Surrogate-model predictions

Compound, Theory, Remark, Result
orthorhombic CaPtO3(010) on monoclinic PrCuS2(001), ML-r2SCAN+rVV10, -, work of interfacial separation 2.46 J m⁻²
cubic TbMg(110) on tetragonal Hf3Si2(111), ML-r2SCAN+rVV10, -, work of interfacial separation 2.28 J m⁻²
cubic trichromium silicide (111) on cubic lead telluride (100), ML-r2SCAN+rVV10, this method failed a lab check: work of separation, work of interfacial separation 2.29 J m⁻²
Ibam Ti6Ge5(010) on R-3m RbDyO2(10-14), ML-r2SCAN+rVV10, this method failed a lab check: work of separation, work of interfacial separation 1.28 J m⁻²
Im-3m Ta(100) on I4/mcm CoSn2(100), ML-r2SCAN+rVV10, -, work of interfacial separation 2.92 J m⁻²
hexagonal vanadium phosphide (10-10) on orthorhombic Na2PtO2(010), ML-r2SCAN+rVV10, this method failed a lab check: work of separation, work of interfacial separation 0.97 J m⁻²
I4/mcm W5Si3(110) on P-4m2 Si3Ge(112) [diamond structure (110)], ML-r2SCAN+rVV10, this method failed a lab check: work of separation, work of interfacial separation 3.17 J m⁻²
cubic ruthenium aluminide (100) on tetragonal niobium arsenide (101), ML-r2SCAN+rVV10, -, work of interfacial separation 4.89 J m⁻²
Fm-3m Ir(110) on P42/mnm MoO2(100), ML-r2SCAN+rVV10, -, work of interfacial separation 2.74 J m⁻²
rhombohedral Pt2Te3(0001) on tetragonal Ba2ZnN2(101), ML-r2SCAN+rVV10, this method failed a lab check: work of separation, work of interfacial separation 0.5 J m⁻²
Ga(010) on MgB2(10−11) (aluminium diboride structure), ML-r2SCAN+rVV10, "this method has passed no lab check, and failed one on pairs that react", work of separation (WoS) 2.04 J m⁻²
tetragonal magnesium silicon arsenide (101) on tetragonal cadmium tin arsenide (100), ML-r2SCAN+rVV10, -, work of interfacial separation 1.13 J m⁻²
orthorhombic nickel monoboride (010) on hexagonal molybdenum phosphide (10-11), ML-r2SCAN+rVV10, -, work of interfacial separation 3.44 J m⁻²
orthorhombic lanthanum yttrium oxide (100) on tetragonal AgLaOS(102), ML-r2SCAN+rVV10, -, work of interfacial separation 1.08 J m⁻²
trigonal MgBe2N2(0001) on hexagonal sodium phosphide (10-10), ML-r2SCAN+rVV10, -, work of interfacial separation 0.25 J m⁻²
trigonal hafnium ditelluride (0001) on cubic LaMg2(111), ML-r2SCAN+rVV10, -, work of interfacial separation 1.19 J m⁻²
P63/mcm Sc5Ge3(10-11) on F-43m NiMnSb(110), ML-r2SCAN+rVV10, -, work of interfacial separation 2.21 J m⁻²
P63/mmc Dy(10-10) on I4/mmm Ca4P2O(001), ML-r2SCAN+rVV10, this method failed a lab check: work of separation, work of interfacial separation 1.23 J m⁻²
tantalum nitride (10-11) (P-6m2) on cubic NdZn(100), ML-r2SCAN+rVV10, -, work of interfacial separation 3.16 J m⁻²
rhombohedral strontium cyanamide (01-12) on orthorhombic SrGd2O4(001), ML-r2SCAN+rVV10, -, work of interfacial separation 0.92 J m⁻²
orthorhombic lanthanum indate (001) on tetragonal KInTe2(110), ML-r2SCAN+rVV10, -, work of interfacial separation 1.07 J m⁻²
hexagonal cobalt(10-11) on hexagonal sodium arsenide (0001), ML-r2SCAN+rVV10, this method failed a lab check: work of separation, work of interfacial separation 1.3 J m⁻²
rhombohedral boron(10-11) on hexagonal beryllium oxide (11-20), ML-r2SCAN+rVV10, -, work of interfacial separation 1.31 J m⁻²
Fd-3m NdMg2(110) on F-43m CuI(110), ML-r2SCAN+rVV10, this method failed a lab check: work of separation, work of interfacial separation 1.4 J m⁻²